ML estimates for real and hypothetical materials (not calculations)

At the ML-HSE06 + SOC level, the In<sub>0.125</sub>Al<sub>0.1875</sub>Ga<sub>0.6875</sub>As/Si<sub>1−x</sub>Ge<sub>x</sub> (x = 0.8125) heterojunction on Ge(110) (remark: this method failed a lab check) shows a conduction band offset ΔE<sub>c</sub> (positive if lower in In<sub>0.125</sub>Al<sub>0.1875</sub>Ga<sub>0.6875</sub>As) of -0.08 eV.

At the ML-HSE06 + SOC level, the GaAs<sub>1−x</sub>Sb<sub>x</sub> (x = 0.5)/In<sub>x</sub>Ga<sub>1−x</sub>As (x = 0.75) heterojunction on InP(110) (remark: this method failed a lab check) shows a conduction band offset ΔE<sub>c</sub> (positive if lower in GaAs<sub>0.5</sub>Sb<sub>0.5</sub>) of -0.52 eV.

According to ML-HSE06 + SOC, the In<sub>x</sub>Ga<sub>1−x</sub>As (x = 0.8125)/AlAs<sub>1−x</sub>Sb<sub>x</sub> (x = 0.5625) heterojunction on ZnTe(001) (remark: this method failed a lab check) has a conduction band offset ΔE<sub>c</sub> (positive if lower in In<sub>0.8125</sub>Ga<sub>0.1875</sub>As) of 1.12 eV.

At the ML-HSE06 + SOC level, the In<sub>0.25</sub>Ga<sub>0.75</sub>As<sub>0.1875</sub>P<sub>0.8125</sub>/AlP<sub>1−x</sub>Sb<sub>x</sub> (x = 0.125) heterojunction on Al<sub>0.375</sub>Ga<sub>0.625</sub>As(001) (remark: this method failed a lab check) shows a conduction band offset ΔE<sub>c</sub> (positive if lower in In<sub>0.25</sub>Ga<sub>0.75</sub>As<sub>0.1875</sub>P<sub>0.8125</sub>) of -0.44 eV.